Estimates, from a fitted model

Columns: ML-estimated bandgap [eV]; ML-estimated formation enthalpy [eV/atom]; ML-estimated shear modulus [GPa]; ML-estimated total thermal conductivity [W/(m K)]; ML-estimated tensile modulus [GPa]
CdTe<sub>0.75</sub>S<sub>0.25</sub> 1.47, -0.56, 15.2, 2.0, 41.1
BaMgCd<sub>2</sub>Se<sub>4</sub> 2.36, -1.3, 18.2, 0.76, 47.7
NaAuI<sub>4</sub> 1.27, -0.49, 5.5, 0.54, 14.6
Lu0.12Y0.88VO4 3.74, -3.2, 53, 8, 140
Cu0.57CdLi2.43Se4 (F-43m) 1.46, -0.8, 16.5, 1.5, 43.0
Na3PrCl6 (sodium praseodymium chloride) (Fm-3m) 6.19, -2.3, 10.7, 1.0, 26.8
MoSe<sub>0.05</sub>S<sub>1.95</sub> 1.85, -1.0, 39.3, 62, 95
In<sub>2</sub>B(AsO<sub>4</sub>)<sub>3</sub> 4.25, -1.8, 31.3, 4.4, 78
P<sub>2</sub>WO<sub>6</sub> 2.82, -2.2, 29.5, 7.2, 74
KNaTb<sub>2</sub>S<sub>4</sub> 3.62, -2.1, 29.3, 2.8, 72
BaNa<sub>2</sub>LaGa<sub>3</sub>O<sub>8</sub> 4.18, -2.6, 40.6, 2.0, 105
Ba<sub>1.9</sub>Ca<sub>0.1</sub>Mn<sub>3</sub>O<sub>8</sub> 1.80, -2.4, 52, 2.6, 132
Bi<sub>3</sub>PbAu<sub>3</sub>Cl<sub>20</sub> 1.86, -0.69, 6.3, 0.61, 16.6
LaZn2.76Cd0.24P3 0.46, -0.72, 40.5, 2.4, 102
Cu<sub>3</sub>FSe<sub>4</sub> 1.15, -0.40, 16.4, 3.9, 43.4
Sc1.5Zr0.5O3 4.30, -3.9, 90, 6.7, 237
RbGeSb 0.66, -0.34, 13.9, 1.5, 35.7
Cs0.9Rb0.1Br (Pm-3m) 6.97, -2.1, 8.4, 0.70, 20.9
monoclinic K<sub>0.8</sub>Ag<sub>1.2</sub>CO<sub>3</sub> (C2/c) 3.42, -1.3, 15.1, 1.0, 38.9
Ba<sub>2</sub>PbSe<sub>4</sub> 1.13, -1.5, 15.2, 0.59, 39.2
Cr<sub>4</sub>B<sub>6</sub>Mo<sub>3</sub>O<sub>21</sub> 2.20, -2.4, 107, 12, 265
NaCuRe<sub>2</sub>H<sub>3</sub>O<sub>10</sub> 2.61, -1.5, 19.8, 1.7, 51
La<sub>13.03</sub>Bi<sub>12.97</sub>S<sub>38</sub> 0.95, -1.4, 29.0, 0.70, 71
EuCrS<sub>4</sub> 1.04, -1.3, 26.9, 2.2, 66